Surrogate-model predictions for possibly hypothetical materials (not calculations):

Calculations on the barium magnesium sulfide BaMgS2 (Pmmn) with ML-r2SCAN+rVV10 yield an estimated band gap of 2.46 eV. Calculations on Mg4TeS3 (R3m) with ML-r2SCAN+rVV10 yield a mean lattice thermal conductivity with one isotope of each element at 300 K by the Boltzmann equation in r2SCAN of 11.9 W/(m K). Calculations on monolayer ZrS2 on VS2 with ML-r2SCAN+rVV10 with HSE06 band edges (remark: this method failed a lab check) yield an electron barrier of 0.59 eV. Calculations on Ca2Pt2Cu intermetallic (C2/c) with ML-r2SCAN yield a formation energy of -0.79 eV/atom.